Rough figures, taken from calculations and perturbed at random

## rutile GeO2, Ge vacancy
approximate HSE06 results
remark: v_Ge(0) can rearrange into a lower defect; the host may rearrange around v_Ge(0); the host may rearrange around v_Ge(-1); v_Ge can rearrange into a lower defect
0/-1 thermodynamic level below the CBM: 2.17 eV

## HfSiO4 (space group I41/amd), one H atom in an interstitial position and one B atom in place of a host Si atom on neighbouring sites
approximate HSE06 results
charge-conserving binding energy for B_Si(-1) + H_i(-1) → B_Si–H_i(-2): -0.38 eV

## zinc-blende AlAs, 1NN complex of substitutional C on the As site with a single Be atom replacing Al
approximate HSE06 results
depth of the -1/-2 level below the CBM: 1.62 eV

## cubic diamond (C), S substituting for C
approximate HSE06 results
CBM-referenced depth of ε(+1/0): 1.63 eV

## Hf0.5Zr0.5O2 in hafnia's polar orthorhombic form, with Hf and Zr in alternate (001) planes, substitutional Al on the Hf site with N substituting for O as its nearest neighbour
approximate HSE06 results
remark: Al_Hf–N_O(+4) has rearranged away from the named sites
+4/+3 thermodynamic level (from VBM): 1.19 eV

## alpha-Al2O3 (space group R-3c), Ge at a site normally held by Al with Hf substituting for Al as its nearest neighbour
approximate HSE06 results
+2/0 thermodynamic level (from VBM): 4.92 eV

## GaP (space group F-43m), Be_Ga with a neighbouring V_Ga carrying total charge -4, zinc-blende
approximate r2SCAN results
remark: The guest and the vacancy have formal charges of one sign, so they may repel, and be kept together only by the definition
activation energy for migration (in all three dimensions): 2.72 eV

## monoclinic HfO2 (space group P21/c), one Nb atom in place of a host Hf atom immediately neighbouring La on the Hf sublattice
approximate HSE06 results
thermodynamic charge transition level (+2/+1) from the valence band: 0.05 eV